Estimates for ideal, clean interfaces

cubic V3Si (110)/cubic TaIr3 (100); ML-r2SCAN+rVV10; work of separation 5.8 J/m²
Pm-3m LaPb3(100) on R-3c Ni3C(10-14); ML-r2SCAN+rVV10; work of separation 2.9 J/m²
Ag (001) on top of AlF3 (01−12); ML-r2SCAN+rVV10 (remark: this method failed a lab check: a work of adhesion's change between two substrates); work of separation 0.3 J/m²
I4/mcm W5Si3(100) on P42/mnm ZnF2(100); ML-r2SCAN+rVV10 (remark: this method failed a lab check: work of separation); work of separation 1.5 J/m²